Estimated by a model fitted to DFT

When a Ca-on-Ga substitution neighboring an Ag-on-Ga substitution (CaGa–AgGa) in beta-Ga₂O₃ (#12) is calculated with ML-estimated HSE, the binding energy (positive if they attract) (Ag_Ga(+1) + Ca_Ga(0) → Ag_Ga–Ca_Ga(+1)) is 0.54 eV.
When substitutional N neighboring substitutional Au (NGe–AuGe) in diamond-cubic Ge (#227) is calculated with ML-estimated HSE, the binding energy (positive if they attract) (Au_Ge(-1) + N_Ge(0) → Au_Ge–N_Ge(-1)) is 1.3 eV.
We ran surrogate HSE on a Li-on-Al substitution neighboring a Ca-on-Al substitution (LiAl–CaAl) in α-Al₂O₃ and found that its binding energy (positive if they attract) (Ca_Al(0) + Li_Al(+1) → Ca_Al–Li_Al(+1)) is 1.4 eV.
We ran ML-estimated HSE on Ga on Sn's site next to Ti on Sn's site in rutile SnO2 (P42/mnm) and found that its binding energy (positive if they attract) (Ga_Sn(-1) + Ti_Sn(0) → Ga_Sn–Ti_Sn(-1)) is 0.08 eV.
When Si on Zn's site next to Ta on Zn's site in zinc-blende ZnS (F-43m) is calculated with surrogate HSE, the binding energy (positive if they attract) (between neutral defects) is 0.5 eV.
When a Li interstitial neighboring a B-on-Hf substitution (Liᵢ–B_Hf) in baddeleyite-type HfO₂ is calculated with ML-estimated HSE, the binding energy (positive if they attract) (between neutral defects) is 5.94 eV.
We ran estimated HSE on a Zn-on-Ga substitution neighboring a Cd-on-Ga substitution (ZnGa–CdGa) in wurtzite GaN and found that its binding energy (positive if they attract) (Cd_Ga(-1) + Zn_Ga(-1) → Cd_Ga–Zn_Ga(-2)) is -0.49 eV.
When S on Ge's site next to Sn on Si's site in zinc-blende SiGe (F-43m) (an ordered alloy) is calculated with estimated HSE, the binding energy (positive if they attract) (S_Ge(0) + Sn_Si(0) → S_Ge–Sn_Si(0)) is 0.61 eV.